Estimated by a model fitted to DFT

1. Pnma IrGe(011) on Fm-3m Pt(111): estimated r2SCAN+rVV10 work of separation (WoS) 3.21 J m⁻²
2. tetragonal Mo2B(001)/cubic TmMg(100) interface: estimated r2SCAN+rVV10 work of separation (WoS) 4.29 J m⁻²
3. R-3m HgIn(01-12) on P-31m Ta2N(10-10): estimated r2SCAN+rVV10 work of separation (WoS) 2.2 J m⁻²
4. TiSi2(111) (Fddd)/monoclinic CoGe(100) interface: estimated r2SCAN+rVV10 work of separation (WoS) 2.76 J m⁻²
5. hexagonal HfB2(0001)/cubic ZrW2(110) interface: estimated r2SCAN+rVV10 work of separation (WoS) 5.97 J m⁻²
6. orthorhombic YGe(010)/orthorhombic Cu3Sn(001) interface: estimated r2SCAN+rVV10 work of separation (WoS) 2.21 J m⁻²
7. Cmcm Nb2B3(010) on Pnma TiSi(001): estimated r2SCAN+rVV10 work of separation (WoS) 3.76 J m⁻²
8. trigonal Co2AlSi2(0001)/monoclinic LaNbO4(110) interface: estimated r2SCAN+rVV10 (remark: this method failed a lab check: work of separation) work of separation (WoS) 0.93 J m⁻²
9. orthorhombic Ru4Si3(001)/rhombohedral PrAlO3(01-12) interface: estimated r2SCAN+rVV10 (remark: this method failed a lab check: work of separation) work of separation (WoS) 1.68 J m⁻²
10. tetragonal Pd4S(001)/tetragonal SrMoO4(112) interface: estimated r2SCAN+rVV10 (remark: this method failed a lab check: work of separation) work of separation (WoS) 1.04 J m⁻²
11. rhombohedral RbDyO2(10-14)/cubic GaSb(110) interface: estimated r2SCAN+rVV10 work of separation (WoS) 0.51 J m⁻²
12. Fd-3m NdMg2(100) on Im-3m Mo(110): estimated r2SCAN+rVV10 work of separation (WoS) 2.85 J m⁻²
13. cubic YZn(110)/orthorhombic Sc2S3(001) interface: estimated r2SCAN+rVV10 (remark: this method failed a lab check: work of separation) work of separation (WoS) 1.86 J m⁻²
14. cubic YPt2(111)/cubic Li(110) interface: estimated r2SCAN+rVV10 work of separation (WoS) 2.56 J m⁻²
15. tetragonal In(110)/hexagonal MoSe2(0001) interface: estimated r2SCAN+rVV10 (remark: this method failed a lab check: work of separation) work of separation (WoS) 0.41 J m⁻²
16. P-3m1 PdTe2(0001) on Pa-3 PdAs2(111): estimated r2SCAN+rVV10 work of separation (WoS) 1.3 J m⁻²
17. tetragonal TiAl(001)/cubic CeO2(111) interface: estimated r2SCAN+rVV10 (remark: this method failed a lab check: work of separation) work of separation (WoS) 3.17 J m⁻²
18. trigonal CaO2H2(0001)/orthorhombic CaH2(001) interface: estimated r2SCAN+rVV10 work of separation (WoS) 0.8 J m⁻²
19. cubic LaMg(110)/cubic ZrRu(100) interface: estimated r2SCAN+rVV10 work of separation (WoS) 3.99 J m⁻²
20. I4/mmm In(110) on Fm-3m La(111): estimated r2SCAN+rVV10 work of separation (WoS) 2.02 J m⁻²
21. cubic CoSi(110)/cubic TiN(100) interface: estimated r2SCAN+rVV10 work of separation (WoS) 1.73 J m⁻²
22. tetragonal Hf2Ge(211)/cubic Ni(110) interface: estimated r2SCAN+rVV10 work of separation (WoS) 3.84 J m⁻²
23. Cmcm CsCuO(100) on R-3m ScAlCO(01-12): estimated r2SCAN+rVV10 work of separation (WoS) 1.09 J m⁻²
24. hexagonal MoSe2(0001)/cubic ZrOS(110) interface: estimated r2SCAN+rVV10 work of separation (WoS) 0.29 J m⁻²